monoclinic LHO (space group P21) was studied in ML-r²SCAN, where its electronic part of the relative permittivity (εel) equals 4.34.
rhombohedral Hf3O3P2 (space group R-3m) was studied in ML-HSE, where its estimated Eg equals 1.07 eV.
trigonal Cu2Ni6Ge4Ru2Pt3Rh (space group P-3m1) was studied in ML-r²SCAN, where its shear modulus G equals 72 GPa.
cubic CrTc2Ti (space group Fm-3m) was studied in ML-r²SCAN, where its estimated Eg equals 0.00 eV.
Within ML-r²SCAN, Ca in the Ta matrix (T = 550 K) is found to have a grain boundary segregation free energy of -1.18 eV.
a-Co72Zr18Ba10 was studied in ML-r²SCAN (remark: a learned potential made the glass; the modulus is about 15% above a fully relaxed glass's), where its Young's modulus E equals 76 GPa.
Within ML-r²SCAN, monoclinic Y9CdTaMo5O32 (space group P2) is found to have a heat of formation of -3.08 eV atom⁻¹.
Ge/Si0.96875Ge0.03125 on AlAs0.8125P0.1875(110) was studied in ML-HSE06 + SOC (remark: this method failed a lab check), where its barrier height for holes going from Ge to Si0.96875Ge0.03125 equals 0.67 eV.
The (10-10) facet of hexagonal Cd2Mn3O8 (space group P63mc) was studied in ML-r2SCAN+U, where its IP equals 6.39 eV.
Within ML-r2SCAN+U on a learned potential's paths, radium diffusion via vacancies in orthorhombic RaNiF4 (space group Cmc21) (ion charge: 2, path: the easiest) is found to have a diffusion energy barrier of 1.79 eV.
Within ML-r2SCAN with hybrid band edges, a film of a-Ge0.6Zr0.4O2 on Ge (remark: a learned potential made the glass; this method failed a lab check) is found to have a conduction band offset (Ge0.6Zr0.4O2 relative to Ge) of 1.97 eV.
The (10-10) facet of hexagonal BeSCN (space group P63mc) (from the bulk band edges) was studied in ML-r²SCAN, where its IP equals 5.63 eV.